Surrogate-model predictions

Compound; Symmetry; System; Theory; Remark; -1/-3 charge-state transition energy above the VBM [eV]
monoclinic HfO2; P21/c; single Ba atom replacing Hf paired with interstitial N at nearest-neighbour distance; estimated HSE06; shallow levels aren't counted; 3.22